ML-r2SCAN with HSE06 band edges gives Sn on the P site in RhSbP in P2₁/c (at the defect's most favorable μ limit) (remark: further charges may be stable) a formation energy for EF in the middle of the band gap of 0.75 eV.

ML-r2SCAN+rVV10 with HSE06 band edges gives Ba on Rb's site in Rb2AgNbS4 in Fddd (in the growth that favours it most) (remark: further charges may be stable) a formation energy for EF in the middle of the band gap of 0.85 eV.

ML-r2SCAN with HSE06 band edges gives Al on the Hf site in BaHf₂O₅ in C2/m (at the defect's most favorable μ limit) (remark: further charges may be stable) a formation energy for EF in the middle of the band gap of 0.26 eV.

ML-r2SCAN+rVV10 with HSE06 band edges gives interstitial Cu in Cu3TaTe4 in P-43m (in the growth that favours it most) (remark: further charges may be stable) a formation energy for EF in the middle of the band gap of 0.91 eV.

ML-r2SCAN with HSE06 band edges gives Si on P's site in MgP2 in P43212 (in the growth that favours it most) (remark: further charges may be stable) a formation energy for EF in the middle of the band gap of 1.84 eV.

an ML model of the study of a defect (r2SCAN+rVV10, against HSE06's band edges) predicts that Se on the Cl site in RbCdRhCl₆ in P312 (remark: further charges may be stable) has a ΔEf of the defect at midgap under optimal growth conditions for its formation of 1.47 eV.

ML-r2SCAN with HSE06 band edges predicts that N on the O site in monoclinic double perovskite Sr₂InNbO₆ (at the defect's most favorable μ limit) (remark: further charges may be stable) has a formation energy for EF in the middle of the band gap of 2.20 eV.

ML-r2SCAN with HSE06 band edges gives a Cu vacancy in Cu₂InGaS₄ in I4̄ (at the defect's most favorable μ limit) (remark: further charges may be stable) a formation energy for EF in the middle of the band gap of -0.04 eV.

ML-r2SCAN with HSE06 band edges gives antisite Hg on the Ga sublattice in HgGa₂S₂ in P6₃/mmc (at the defect's most favorable μ limit) (remark: further charges may be stable) a formation energy for EF in the middle of the band gap of 1.11 eV.

ML-r2SCAN+rVV10 with HSE06 band edges gives an In vacancy in ordered In₀.₈₇₅Al₀.₁₂₅P in F4̄3m (at the defect's most favorable μ limit) (remark: further charges may be stable) a formation energy for EF in the middle of the band gap of 2.80 eV.

ML-r2SCAN with HSE06 band edges gives Li on the Zn site in ordered Mg₀.₁₂₅Zn₀.₈₇₅O in P3m1 (at the defect's most favorable μ limit) (remark: further charges may be stable) a formation energy for EF in the middle of the band gap of 0.76 eV.

ML-r2SCAN with HSE06 band edges predicts that C on As's site in Ga2AsP in P-4m2 (in the growth that favours it most) (remark: further charges may be stable) has a formation energy for EF in the middle of the band gap of 1.22 eV.

ML-r2SCAN+rVV10 with HSE06 band edges predicts that In on the Ge site in GeO in Pca2₁ (at the defect's most favorable μ limit) (remark: further charges may be stable) has a formation energy for EF in the middle of the band gap of 0.65 eV.

ML-r2SCAN with HSE06 band edges gives F on the O site in ordered Mg₀.₇₅Zn₀.₂₅O in P4/mmm (at the defect's most favorable μ limit) (remark: further charges may be stable) a formation energy for EF in the middle of the band gap of 0.42 eV.

ML-r2SCAN+rVV10 with HSE06 band edges gives N on the Se site in Cu₂CdGeTe₂Se₂ in C2 (at the defect's most favorable μ limit) (remark: further charges may be stable) a formation energy for EF in the middle of the band gap of 2.51 eV.

ML-r2SCAN+rVV10 with HSE06 band edges predicts that a Te vacancy in BiYTe₃ in R3m (at the defect's most favorable μ limit) (remark: further charges may be stable) has a formation energy for EF in the middle of the band gap of 1.77 eV.